TiPt8 on O-terminated diamond(111)
functional: ML-r2SCAN
interface energy: -2.1 J/m²

ZrMo2 on GaP(001)
functional: ML-r2SCAN
interface energy: -0.2 J/m²

nickel arsenide/beryllium telluride (110) contact
functional: ML-r2SCAN
interface energy: 1.0 J/m²

CaAl2/diamond(110) contact
functional: ML-r2SCAN
interface energy: 3.7 J/m²